Predictions of a model fitted to DFT for real and hypothetical materials.

[ML-r²SCAN+U shifted to the HSE06 gap] iron rhenium iridium oxide Fe2ReIrO8 (I-4m2): long-wavelength refractive-index anisotropy = 0.19
[ML-r²SCAN+U shifted to the HSE06 gap] BaLa2In2NiO8 (P6322): long-wavelength refractive-index anisotropy = 0.027
[ML-r²SCAN shifted to the HSE06 gap] silver rhodium selenide AgRhSe2 (P6_3/mmc): long-wavelength refractive-index anisotropy = 0.06
[ML-r²SCAN shifted to the HSE06 gap] BaCoIO6 (P312): long-wavelength refractive-index anisotropy = 0.11